These calculated values have been blurred a little, so none is exact

m-hafnia, La substituting for Hf adjacent to Zr substituting for Hf (LaHf–ZrHf) / approximate hybrid DFT (HSE06) / binding energy (positive if they attract) (La_Hf(0) + Zr_Hf(0) → La_Hf–Zr_Hf(0)): -0.09 eV
alpha-quartz SiO2 (P3221), S on O's site next to S on O's site / approximate hybrid DFT (HSE06) / transition level above valence band (+1/0): 2.36 eV
c-silicon, substitutional B impurity adjacent to a substitutional Ge impurity (BSi–GeSi) / approximate hybrid DFT (HSE06) / binding energy (positive if they attract) (B_Si(-1) + Ge_Si(0) → B_Si–Ge_Si(-1)): -0.46 eV
rock-salt magnesia, Li substituting for Mg adjacent to Ti substituting for Mg (LiMg–TiMg) / approximate hybrid DFT (HSE06) / transition level above valence band (0/-1): 5.59 eV